Estimates, from a fitted model

Each compound, then its ML-estimated forbidden gap [eV]
SnS₀.₉₅Se₀.₀₅ | 1.1
K₀.₉₆Li₀.₀₄F | 10.4
Eu₂Y₃O₅Br₅ | 2.7
Na₃SeNO₃ | 4.2
Li0.5Zn0.5Ge1.2Ga0.8N3 | 3.3
CsCa₀.₉₉Tm₀.₀₁I₃ (No. 62) | 5.1
Pt₀.₉₂Ge₀.₀₈SeO | 1.1
Mg₀.₈₇Zn₀.₁₃O | 6.6
Ca₂I₂O (No. 72) | 5.0
Cs₂SnI₅.₂₇Br₀.₇₃ | 1.3
NaPrSe₄ | 1.6
Tl₂MoCl₅.₅O₀.₅ | 1.6
Ca2Ga2O5 | 4.9
EuNbCuSe₃ | 1.1
NiLuCrO₄ | 2.7
LuOCl₀.₄Br₀.₆ | 5.7